crystal & symmetry & system & functional & heat-carrier mean free path (median) [nm] \\
\hline
GaMoO4 & I41md & at 300 K & ML-r2SCAN+U & 43 \\